Estimated by a model fitted to DFT

Within estimated r2SCAN+rVV10, ZrAl3 (001) on AgAlSe2 (101) (remark: this method failed a lab check: work of separation) is found to have a work of separation of 1.42 J/m². ferroelectric orthorhombic ZrO2 (100) on GaF3 (01-12) was studied in estimated r2SCAN+rVV10, where its work of separation equals 1.87 J/m². tetragonal YSi2 (001) on CuPN2 (101) was studied in estimated r2SCAN+rVV10 (remark: this method failed a lab check: work of separation), where its work of separation equals 2.48 J/m². Within estimated r2SCAN+rVV10, a Ta (110) coating on La2SiO5 (−101) (remark: this method failed a lab check: a work of adhesion's change between two substrates) is found to have a work of separation of 1.58 J/m². Im-3m W(110) on I-42d CuInS2(101) was studied in estimated r2SCAN+rVV10 (remark: this method failed a lab check: work of separation), where its work of separation equals 2.61 J/m². Within estimated r2SCAN+rVV10, AuSn (0001) on TmOI (001) (remark: this method failed a lab check: work of separation) is found to have a work of separation of 0.46 J/m². Mo3Ga (100) on HfH2 (112) was studied in estimated r2SCAN+rVV10, where its work of separation equals 4.22 J/m². Cr (100) on Hf2Ge (112) was studied in estimated r2SCAN+rVV10, where its work of separation equals 2.86 J/m². Mo3Te4 (10-11) on c-BN (100) was studied in estimated r2SCAN+rVV10 (remark: this method failed a lab check: work of separation), where its work of separation equals 0.73 J/m². Within estimated r2SCAN+rVV10, LaH2 (111) on LaNi2 (111) is found to have a work of separation of 1.4 J/m². Within estimated r2SCAN+rVV10, HfN (100) on NbGa3 (101) is found to have a work of separation of 2.23 J/m². SrZnO2 (100) on MgPSe3 (0001) was studied in estimated r2SCAN+rVV10, where its work of separation equals 0.31 J/m².